A fitted model's guesses for possibly hypothetical materials:

Formula	Symmetry	Functional	H adsorption energy (HSE06) [eV]
AuScO(001)	P4/nmm	an ML model of the study of adsorption in HSE06 (starting from r2SCAN's structures)	-0.18